| crystal | functional | remark | refractive index at 633 nm |
|---|---|---|---|
| amorphous Nb$_{50}$C$_{37}$N$_{3}$H$_{10}$ (density 2.064 g/cm³) | ML-r²SCAN with HSE06's shift | a learned potential made the glass; this method failed a lab check | 2.7 |